Machine-learning estimates (not calculations)

| Crystal | Symmetry | System | Theory | Ionization energy [eV] |
|---|---|---|---|---|
| Ni5HfS10B2 | Pmc21 | (120) face | ML-DFT (r2SCAN) | 5.4 |
| Ba3InAs3 | Cmce | (111) surface | ML-DFT (r2SCAN) | 2.9 |
| CuIn6Ba3RbTe9 | R-3m | (01-15) face | ML-r2SCAN+rVV10 | 4.1 |
| OsCs4O6 | R-3c | (01-12) face | ML-DFT (r2SCAN) | 3.0 |
| Mg2CdZn2Se5 | I-4m2 | (001) surface | ML-r2SCAN+rVV10 | 6.0 |
| MgTeF6 | R-3 | (2-1-16) surface | ML-DFT (r2SCAN) | 7.7 |
| ordered InAs0.8P0.2 | C2 | (001) face | ML-r2SCAN+rVV10 | 5.0 |
| ZnCrNOF6 | Imma | (110) surface | ML-r2SCAN+rVV10 | 7.7 |
| MoIn31ZnLiP33 | C2 | (101) face | ML-DFT (r2SCAN) | 5.0 |
| SnNa2SeS2 | Cmc21 | (100) face | ML-DFT (r2SCAN) | 5.4 |
| YbB4O7 | Pmn21 | (103) face | ML-DFT (r2SCAN) | 3.0 |
| Ag6SbAsS6 | R3 | (10-11) face | ML-r2SCAN+rVV10 | 5.4 |
| Y2Rb2SeS3 | P3m1 | (11-20) face | ML-r2SCAN+rVV10 | 4.5 |
| CdNaSiAs2 | P-1 | (100) face | ML-r2SCAN+rVV10 | 3.4 |
| CdLiAs | F-43m | (110) face | ML-DFT (r2SCAN) | 4.3 |
| Mg2CdSe3 | Imm2 | (101) face | ML-DFT (r2SCAN) | 6.3 |